1. monoclinic Sb2WO6 [C2/m]: ML-r²SCAN+U electron effective mass 1.48 m_e
2. HoGa3N3 [R3m]: ML-HSE06 with spin-orbit coupling where it matters, averaged at 300 K, over all directions mean hole mass in HSE06 0.55 mₑ
3. stack with a mixed oxide of zirconium (75%) and gallium (25%) between amorphous SiO2 and amorphous HfO2: ML-DFT-r2SCAN (remark: a learned potential made the glass; this method failed a lab check; the HfO2 is largely crystalline) threshold shift -0.048 V
4. tetragonal KBiF4 (112) [I41/amd], from the bulk band edges: ML-DFT-r2SCAN ionization potential 7.51 eV
5. glassy TiO2–Bi2O3–Ga2O3–Ta2O5 (69.3 mol% TiO2, 19.6 mol% Bi2O3, 6.5 mol% Ga2O3, 4.6 mol% Ta2O5): ML-r²SCAN+rVV10 (remark: a learned potential made the glass) Young's modulus 89 GPa
6. non-crystalline Co73Al14Fe13: ML-DFT-r2SCAN (remark: a learned potential made the glass) density 7.84 g/cm³
7. hexagonal PbTaSe2 (0001) [P-6m2]: ML-RPBE adsorption energy of CO by RPBE 0.00 eV
8. Y2BeO4 [Pna21]: ML-DFT-r2SCAN bulk modulus 146 GPa
9. orthorhombic Sc4AsSe2 [Cmcm], As–Se exchange defect, charge: 0: ML-r²SCAN+rVV10 energy to exchange two nearby atoms 0.19 eV
10. tetragonal C24H30O18P6La2 [I41/a]: ML-r²SCAN+rVV10 shear modulus 9.7 GPa
11. hexagonal W3Re2C4 (10-10) [P63/mmc]: ML-RPBE adsorption energy of N by RPBE -1.45 eV
12. Cd0.875Mg0.125Te/Hg0.25Cd0.75Te on CdTe(110): ML-HSE06+SOC (remark: this method failed a lab check) hole barrier from the first layer into the second -0.22 eV
13. zinc germanium arsenide (110) (I-42d) covered by RbHoO2(0001) (R-3m), lattice match 2: ML-r²SCAN+rVV10 (remark: this method failed a lab check) work of separation 0.34 J/m²
14. largely disordered PbAl on an a-Al2O3 substrate, with 4.5 interfacial O atoms per nm²: ML-DFT-r2SCAN (remark: a learned potential made the glass) unrelaxed work of separation 2.74 J/m²
15. BaAgP [P-62m], Ag on Ba's site, in the growth that favours it most: ML-r²SCAN with HSE06 band edges (remark: further charges may be stable) formation energy with Fermi level in mid gap 1.16 eV
16. cubic Li2MgSi [P-43m], Li_Mg: ML-DD-RSH-CAM (remark: further charges may be stable) transition level above valence band (0/-1) 0.01 eV
17. monoclinic FrP2IO8 (001) [C2/m]: ML-DFT-r2SCAN ionization potential 5.09 eV
18. tetragonal Ti2Cu3 [I4/mmm]: ML-DFT-PBEsol predicted band gap 0.00 eV
19. glassy SiO2–BaO–Ta2O5 (60.4 mol% SiO2, 29.7 mol% BaO, 9.9 mol% Ta2O5): ML-r²SCAN+rVV10 (remark: a learned potential made the glass) Young's modulus 58 GPa
20. Hg2InNbO6 [R-3], Hg and In on each other's sites, charge: 0: ML-DFT-r2SCAN energy to exchange two nearby atoms 0.88 eV
21. orthorhombic NaSr8Er4Ti2Ge12 [Pnma]: ML-DFT-r2SCAN formation energy -0.74 eV/atom
22. glassy In64Se36: ML-DFT-r2SCAN (remark: a learned potential made the glass) static dielectric constant 29.5
23. barium oxide (100) (Fm-3m)/Rb2PtS2(011) (Immm) heterojunction: ML-r²SCAN+rVV10 with HSE06 band edges valence offset (film less substrate) -0.57 eV
24. orthorhombic Ba3RhO4Cl [Pnma]: ML-r²SCAN and r²SCAN+rVV10 static dielectric constant 14.6